Estimates, from a fitted model

# ML-estimated E_g [eV]; ML-estimated thermal conductivity λ [W/(m K)]; ML-estimated Debye temperature [K]; ML-estimated high-frequency permittivity
Ag<sub>6</sub>AsS<sub>5</sub>Br: 1.4 0.24 168 6.6
Cs<sub>3</sub>Sb<sub>0.86</sub>Bi<sub>1.14</sub>Cl<sub>9</sub>: 2.8 0.31 149 3.6
Ag<sub>2</sub>PtO<sub>2</sub> (Immm): 0.44 2.5 180 9
CaNi2Fe(PS4)3: 1.5 2.0 297 6.4
Pm<sub>4</sub>NiMoO<sub>10</sub>: 2.4 1.6 413 4.6
GaSn0.4Si0.6Te: 1.1 3.4 202 11
LaSmAl<sub>2</sub>O<sub>6</sub>: 6.0 5.5 581 4.2
Yb<sub>1.4</sub>In<sub>0.6</sub>MgS<sub>4</sub>: 2.4 2.1 268 5.2
Ca2Mg0.96Zn0.04P2: 2.1 2.8 410 6.8
BaZrSe<sub>2.86</sub>S<sub>0.14</sub>: 1.2 0.75 227 9
Ga<sub>0.026</sub>Ge<sub>0.969</sub>Mo<sub>0.003</sub>W<sub>0.002</sub>O<sub>2</sub>: 4.7 16 478 3.2
Ga<sub>7</sub>Sb<sub>3</sub>P<sub>4</sub>: 1.5 12 347 11
Eu<sub>3</sub>Ga<sub>3</sub>Au<sub>2</sub>O<sub>12</sub>: 2.2 3.7 354 4.9
K<sub>3</sub>N<sub>3</sub>(BO<sub>6</sub>)<sub>2</sub>: 4.4 1.6 322 2.3
CuGa0.87In0.13Se2: 1.6 3.7 256 7.8
K<sub>2</sub>Si<sub>2</sub>Pd: 1.4 2.0 240 8
Zr(SnO<sub>2</sub>)<sub>2</sub>: 2.3 2.5 278 5.1
Ho<sub>2</sub>SO<sub>6</sub>: 6.9 3.6 402 3.3
Cu<sub>0.34</sub>Ag<sub>1.66</sub>Se (P4<sub>3</sub>2<sub>1</sub>2): 0.60 0.27 164 11
Mn<sub>4</sub>P<sub>2</sub>O<sub>9</sub>: 5.3 2.9 491 3.1
CsH<sub>2</sub>O<sub>5</sub>Cl: 7.4 0.9 195 2.2
Rb2SiSe3: 2.7 0.75 146 3.7
SrAs<sub>2</sub>O<sub>6</sub>: 5.1 7.3 492 3.2
Na4As2Hg: 1.2 1.5 205 6.4